Machine-learning estimates, not calculations

Zr5Si3(10-10)/lanthanum indate (100) junction / surrogate r2SCAN+rVV10 (remark: this method failed a lab check: work of separation) / work of separation: 3.3 J/m^2
samarium(0001)/scandium disilicate (010) junction / surrogate r2SCAN+rVV10 (remark: this method failed a lab check: work of separation) / work of separation: 1.58 J/m^2
ruthenium aluminide (110)/Hf3Te2(001) junction / surrogate r2SCAN+rVV10 / work of separation: 1.1 J/m^2
TiGa3(112)/rubidium iodide (100) junction / surrogate r2SCAN+rVV10 (remark: this method failed a lab check: work of separation) / work of separation: 0.5 J/m^2
Pd7Se2(001)/NbRh3(100) junction / surrogate r2SCAN+rVV10 / work of separation: 4.07 J/m^2
Pm-3m LuMg(100) on R-3c Ti2O3(0001) / surrogate r2SCAN+rVV10 / work of separation: 2.52 J/m^2
P63/mmc Ti(10-11) on P-6m2 NbN(10-10) / surrogate r2SCAN+rVV10 / work of separation: 4.57 J/m^2
P-31c Ti3O(10-10) on I4/mmm TiH2(101) / surrogate r2SCAN+rVV10 / work of separation: 2.67 J/m^2
LaMg(110)/iron monoboride (001) junction / surrogate r2SCAN+rVV10 / work of separation: 2.69 J/m^2
I4/mcm Pt3Ge(101) on P4/nmm NdOCl(001) / surrogate r2SCAN+rVV10 (remark: this method failed a lab check: work of separation) / work of separation: 0.5 J/m^2
CsHgF3(110)/copper gallium sulfide (110) junction / surrogate r2SCAN+rVV10 / work of separation: 0.92 J/m^2
CoPt(100)/bismuth trifluoride (010) junction / surrogate r2SCAN+rVV10 (remark: this method failed a lab check: work of separation) / work of separation: 0.91 J/m^2
R3c BaB2O4(11-20) on R-3m Ca2PI(0001) / surrogate r2SCAN+rVV10 / work of separation: 0.4 J/m^2
TiAlN2(001) [rock salt (100)]/triiron silicide (111) junction / surrogate r2SCAN+rVV10 / work of separation: 3.56 J/m^2
zirconium diboride (0001)/YGa2(0001) junction / surrogate r2SCAN+rVV10 / work of separation: 4.2 J/m^2
strontium hafnate (001)/strontium pyroniobate (010) junction / surrogate r2SCAN+rVV10 / work of separation: 1.11 J/m^2
gold(I) bromide (001)/potassium iodide (110) junction / surrogate r2SCAN+rVV10 / work of separation: 0.15 J/m^2
Pt2Si3(10-10)/indium(001) junction / surrogate r2SCAN+rVV10 / work of separation: 1.42 J/m^2
rubidium iodide (110)/KNdS2(10-14) junction / surrogate r2SCAN+rVV10 / work of separation: 0.28 J/m^2
FeAl6(001)/copper(II) sulfide (0001) junction / surrogate r2SCAN+rVV10 / work of separation: 2.4 J/m^2
Zr5Al3C(10-11)/lanthanum oxyfluoride (100) junction / surrogate r2SCAN+rVV10 (remark: this method failed a lab check: work of separation) / work of separation: 1.32 J/m^2
Pm-3m NiAl(110) on P63mc InN(11-20) / surrogate r2SCAN+rVV10 (remark: this method failed a lab check: work of separation) / work of separation: 2.07 J/m^2
tetragonal molybdenum dioxide (100)/copper dialuminide (110) junction / surrogate r2SCAN+rVV10 / work of separation: 2.46 J/m^2
AgMg(110)–Co2Si-structured dinickel silicide (210) interface / surrogate r2SCAN+rVV10 (remark: this method has passed no lab check, and failed one on pairs that react) / work of separation: 2.61 J/m^2
copper dialuminide (110)/tantalum nitride (10-11) (P-6m2) junction / surrogate r2SCAN+rVV10 / work of separation: 3.28 J/m^2
P21/m Nb2Se3(10-1) on Pm-3m TmAu(110) / surrogate r2SCAN+rVV10 / work of separation: 1.83 J/m^2
iron monostannide (0001)/magnesium fluoride (101) junction / surrogate r2SCAN+rVV10 (remark: this method failed a lab check: work of separation) / work of separation: 0.63 J/m^2
barium carbonate (001)/cubic zirconia(111) junction / surrogate r2SCAN+rVV10 / work of separation: 0.36 J/m^2
NbPd3(112)/titanium trialuminide (101) junction / surrogate r2SCAN+rVV10 / work of separation: 3.8 J/m^2
ditantalum silicide (101)/silver(111) junction / surrogate r2SCAN+rVV10 / work of separation: 2.56 J/m^2
B13C2(01-12)/Pt2B(0001) junction / surrogate r2SCAN+rVV10 / work of separation: 4.24 J/m^2
triiron aluminide (110)/Nb5Se4(100) junction / surrogate r2SCAN+rVV10 / work of separation: 1.58 J/m^2